Surrogate-model predictions for real and hypothetical materials (not simulated directly):

[ML-r2SCAN] a-SiO2/(La,Ca)O_x/a-HfO2 (La:Ca = 75:25 in the interlayer) (remark: a learned potential made the glass; this method failed a lab check; the HfO2 is largely crystalline): ΔV_T = -0.74 V
[ML-r2SCAN] a-SiO2/(Th,V)O_x/a-HfO2 (Th:V = 75:25 in the interlayer) (remark: a learned potential made the glass; this method failed a lab check; the HfO2 is largely crystalline): ΔV_T = -0.32 V